AlHf6C4 in Cmcm / ML-r²SCAN / electron-phonon resistivity at 300 K: 35 uOhm cm
Heusler ScPt2Al / ML-r²SCAN / electron-phonon resistivity at 300 K: 24 uOhm cm
Th2GeSi in Pmc21 / ML-r²SCAN / electron-phonon resistivity at 300 K: 47 uOhm cm
Y2ZrPt9 in P4/mmm / ML-r²SCAN / electron-phonon resistivity at 300 K: 14 uOhm cm